Task: estimate the ML-r²SCAN result for orthorhombic NOPrZn [Pca2_1] (remark: 4f levels left out).
Answer: estimated bandgap 1.7 eV

Q: What does ML-r²SCAN give for orthorhombic Al5TaTi6 [Cmmm]?
A: The estimated bandgap is 0.0 eV.

Q: What does ML-r2SCAN+rVV10 give for cubic BiBr6LiNa2 [Fm-3m]?
A: The estimated bandgap is 3.5 eV.

Task: estimate the ML-r²SCAN result for trigonal Al3Na3O12Te2 [P3c1].
Answer: estimated bandgap 3.3 eV

Task: estimate the ML-r²SCAN result for orthorhombic B8Bi7EuNd7Sb [Cmcm] (remark: 4f levels left out).
Answer: estimated bandgap 0.0 eV

Task: estimate the ML-r²SCAN result for Y15Mg8CuSn21Pt28 [R3m].
Answer: estimated bandgap 0.0 eV

Task: estimate the ML-r²SCAN result for Sc2UO6 [P-3m1].
Answer: estimated bandgap 1.9 eV

Q: What does ML-r²SCAN give for Co2SbAs [Pmma]?
A: The estimated bandgap is 0.0 eV.

Q: What does ML-r2SCAN+rVV10 give for tetragonal BrCs2I5Np [I4mm]?
A: The estimated bandgap is 1.3 eV.

Task: estimate the ML-r2SCAN+U+rVV10 result for orthorhombic Cd2CeCl8 [Pbcm].
Answer: estimated bandgap 1.4 eV

Q: What does ML-r2SCAN+rVV10 give for orthorhombic Cu2GeK2Se4 [Ibam]?
A: The estimated bandgap is 1.0 eV.

Task: estimate the ML-r2SCAN+rVV10 result for cubic Cl16F8N6O33 [F-43m].
Answer: estimated bandgap 2.4 eV

Task: estimate the ML-r2SCAN+D4 result for monoclinic Sc6Te15Y4 [C2/m].
Answer: estimated bandgap 0.6 eV

Q: What does ML-r²SCAN give for V3Mo2Ag [Cmmm]?
A: The estimated bandgap is 0.0 eV.

Q: What does ML-r²SCAN give for CaTb2HgO5 [Pbcm] (remark: 4f levels left out)?
A: The estimated bandgap is 2.4 eV.

Task: estimate the ML-r²SCAN result for monoclinic Fe4GaLu8MnO24Sc2 [Cc].
Answer: estimated bandgap 0.8 eV